{"formula": "amorphous silicon-carbon-nitrogen (47 at.% Si, 27 at.% C and 26 at.% N, 2.052 g/cc)", "xc": "ML-r²SCAN+rVV10", "remark": "a learned potential made the glass", "Young's modulus [GPa]": 132}